Output of a DFT surrogate for real and hypothetical materials (not calculations):

| Crystal | Symmetry | Theory | Result |
|---|---|---|---|
| BiCo₉ | P-1, No. 2 | ML-r2SCAN+rVV10 | energy separation to the next conduction band 0.45 eV |
| MgN₅Nb₄ | I4/m, No. 87 | ML-r2SCAN | DOS at the Fermi level 0.293 per eV per atom |